Crystal; Method; Remark; Mass per unit volume [g/cm3]
a-Nb₂₉P₅₂Si₁₉; ML-r²SCAN; a learned potential made the glass; 5.04
a-Ge₄₆Se₂₄Sn₁₃Te₁₇; ML-r²SCAN+rVV10; a learned potential made the glass; 5.38
a-Si₆₄Te₃₆; ML-r²SCAN+rVV10; a learned potential made the glass; 3.77
amorphous Sb5S83Se12; ML-r²SCAN+rVV10; a learned potential made the glass; 2.50
a-Ta₂O₅-TiO₂-GeO₂ (30.1 mol% TiO₂ and 19.5 mol% GeO₂, balance Ta₂O₅); ML-r²SCAN+rVV10; a learned potential made the glass; 6.52
a-ZrO₂-ZnO-SiO₂ (30 mol% ZnO and 24 mol% SiO₂, balance ZrO₂); ML-r²SCAN+rVV10; a learned potential made the glass; 4.71
a-N₁₅Te₈₅; ML-r²SCAN; a learned potential made the glass; 5.57
a-SnO₂-Al₂O₃ (29 mol% Al₂O₃, balance SnO₂); ML-r²SCAN+rVV10; a learned potential made the glass; 5.40
amorphous Ti63Ge31Pd6 oxide; ML-r²SCAN+rVV10; a learned potential made the glass; 4.07
Co₄₈Fe₂₇Nb₂₅ metallic glass; ML-r²SCAN; a learned potential made the glass; 8.57
amorphous Si3Te67Se30; ML-r²SCAN+rVV10; a learned potential made the glass; 5.28
amorphous Al64Zr16Fe15La5 oxide; ML-r²SCAN+rVV10; a learned potential made the glass; 4.10
amorphous Bi₂O₃/Ta₂O₅-doped ZnO (10.3 mol% Bi₂O₃ and 4 mol% Ta₂O₅); ML-r²SCAN+rVV10; a learned potential made the glass; 6.75
B₂₉Co₆₃Si₈ metallic glass; ML-r²SCAN; a learned potential made the glass; 7.68
a-ZnO-GeO₂-SnO₂-In₂O₃ (29.6 mol% GeO₂, 10.6 mol% SnO₂ and 5.8 mol% In₂O₃, balance ZnO); ML-r²SCAN+rVV10; a learned potential made the glass; 5.52
amorphous Si79Y21 oxynitride with 48% N; ML-r²SCAN+rVV10; a learned potential made the glass; 3.36